Rough figures, taken from calculations and perturbed at random

1. diamond cubic silicon, tellurium at a substitutional site next to a chlorine interstitial defect: approximate HSE06 (remark: Te_Si–Cl_i(+3) is lower with its parts further apart; at or just beyond a band edge in HSE06) E(+3/+1) - E$_{VBM}$ 0.51 eV
2. wurtzite aluminum nitride, tin interstitial migration, q = +4: approximate r²SCAN (remark: r2SCAN's barrier changed by -0.40 eV from the smaller supercell to the larger, so it may not be converged in the cell's size; In r2SCAN a form with the displaced host atom further from the guest, or the host further rearranged, lies up to 0.5 eV below the lowest compact form) migration barrier in the (0 0 1) plane 2.88 eV